Neural-network predictions for real and hypothetical materials (not first-principles results).

When monoclinic Si$_{5}$H$_{12}$ZnN [P2$_{1}$/c] is calculated with ML-r2SCAN+rVV10, the electron band mass is 1.38 m0.

When RbCuSb2Se4·H2O [Pnma] is calculated with ML-r2SCAN, the electron band mass is 0.35 m0.

We ran ML-r2SCAN on orthorhombic KB(SO$_{3}$)$_{2}$ [Pnma] and found that its electron band mass is 4.4 m0.

When triclinic Sn$_{3}$V$_{2}$O$_{8}$ [P$\bar{1}$] is calculated with ML-r2SCAN, the electron band mass is 4.5 m0.

When C5H5NO4S [P212121] is calculated with ML-r2SCAN+rVV10, the electron band mass is 6.3 m0.

When monoclinic CoMnFe$_{2}$O$_{6}$ [P2$_{1}$/c] is calculated with ML-r2SCAN+U, the electron band mass is 3.3 m0.

When monoclinic C$_{12}$H$_{30}$S$_{4}$N$_{2}$ [C2/m] is calculated with ML-r2SCAN+rVV10, the electron band mass is 2.00 m0.

When orthorhombic C$_{12}$H$_{12}$Br$_{2}$CaN$_{2}$ [Amm2] is calculated with ML-r2SCAN+rVV10, the electron band mass is 4.4 m0.

When monoclinic BaTiAs$_{2}$O$_{8}$ [C2/m] is calculated with ML-r2SCAN, the electron band mass is 1.98 m0.

When orthorhombic YSeCl [Cmcm] is calculated with ML-r2SCAN, the electron band mass is 0.81 m0.

We ran ML-r2SCAN+U on triclinic Ni$_{5}$GeO$_{4}$(BO$_{3}$)$_{2}$ [P$\bar{1}$] and found that its electron band mass is 2.70 m0.

We ran ML-r2SCAN+rVV10 on orthorhombic Cs$_{2}$LiPbBr$_{5}$ [Cmc2$_{1}$] and found that its electron band mass is 0.88 m0.